PbTiO3/LaAlO3 interface (substrate: Ba0.5Ca0.5TiO3(001))
functional: an ML model of a dielectric-dependent hybrid+SOC
remark: this method failed a lab check
electron barrier from the first layer into the second: 1.95 eV

Sr0.5Ca0.5TiO3/K0.5Ag0.5NbO3 on SrHf0.25Ti0.75O3(001)
functional: an ML model of a dielectric-dependent hybrid+SOC
remark: this method failed a lab check
electron barrier from the first layer into the second: -0.65 eV